Estimates from a network trained on simulations for materials that may not exist.

cubic Mn [Im3̄m], V at infinite dilution | ML-r2SCAN | heat of solution ΔH_sol from the pure element -0.35 eV
beta-Ti, Au at infinite dilution | ML-r2SCAN | heat of solution ΔH_sol from the pure element -1.26 eV
In [Fm-3m], dilute Rh solute | ML-r2SCAN | heat of solution ΔH_sol from the pure element -0.26 eV
Ni [P63/mmc], dilute Mo solute | ML-r2SCAN | heat of solution ΔH_sol from the pure element 0.02 eV